crystal  space group  case  method  O adsorption energy (RPBE) [eV]
tetragonal intermetallic GdPtZn6  P4/mmm  (0 0 1)-oriented surface  ML-RPBE  -1.4